Machine-learning estimates, not calculations

We ran ML-predicted HSE06 on Y at a Hf site next to a Fe_i interstitial in HfO2 (space group Pca21) (remark: shallow levels aren't counted) and found that its transition level above valence band (0/-1) is 3.83 eV.

We ran ML-estimated HSE06 on As on Si's site next to O on C's site in β-SiC (remark: shallow levels aren't counted) and found that its thermodynamic +2/+1 level above the valence band is 0.58 eV.